A fitted model's guesses

orthorhombic Cu₂Ti₁₂LiSi₄P₃ (Pnma), Ti–P exchange defect, charge: 0 | ML-DFT-r2SCAN | defect formation energy E_form of a closely spaced antisite pair 2.90 eV
monoclinic WBa₃O₆ (P2₁/c) | ML-DFT-r2SCAN | electronic dielectric constant 4.20
InP/In0.3125Al0.6875As0.5625Sb0.4375 on InP(001) | ML-HSE06+SOC (remark: this method failed a lab check) | CBM of In₀.₃₁₂₅Al₀.₆₈₇₅As₀.₅₆₂₅Sb₀.₄₃₇₅ relative to InP 0.68 eV
orthorhombic ZrSnO₃ (Pbam), vacancy-mediated Sn self-diffusion, ion charge: 2, path: the easiest | ML-HSE06 on a learned potential's paths | migration barrier 1.87 eV
cubic Ir (Fm-3m), dilute Sc impurity | ML-DFT-r2SCAN | solution energy relative to the elemental solute -2.41 eV
cubic Hf₁₂Sn₅Zn₆ (I-43m) | ML-DFT-r2SCAN | compression modulus 115 GPa
stack of two FeOBr monolayers | ML-r2SCAN+rVV10 (remark: this method failed a lab check) | work of separation 0.232 J m-2
tetragonal Bi₂AgPtBa (P4/nmm), (110)-oriented surface | ML-r2SCAN+rVV10 | WF 3.73 eV
Ag3HS2 (R-3m) | ML-r2SCAN+rVV10 | shear elastic modulus 6.3 GPa
trigonal CrAlCoBTe₆ (P-31m) | ML-r2SCAN+rVV10 | formation energy from the elements -0.19 eV atom⁻¹
triclinic C₁₀H₈F₂O₂ (P-1) | ML-DFT-HSE06 | estimated band gap 4.30 eV
Pt₂Ga₃/Si(100), with Te segregated at the interface | ML-DFT-r2SCAN | interface energy per unit area 0.74 J m-2
triclinic AuYb₇Pd₄ (P1) | ML-r2SCAN+rVV10 | formation energy from the elements -0.74 eV atom⁻¹
ML arsenene/Ag(100) interface | ML-r2SCAN+rVV10 | work of adhesion W_adh for rigid separation 0.82 J m-2
cubic NbAlSrBaO₆ (F-43m), Nb interstitial (Nbᵢ), under the most favorable growth conditions for the defect | ML-r2SCAN with HSE06 band edges (remark: further charges may be stable) | formation energy with the Fermi level at midgap 1.52 eV
Ti₀.₄Mg₀.₂₃Sn₀.₁₉Al₀.₁₈O₁.₆₈ glass | ML-r2SCAN+rVV10 (remark: a learned potential made the glass) | Young's modulus E 129 GPa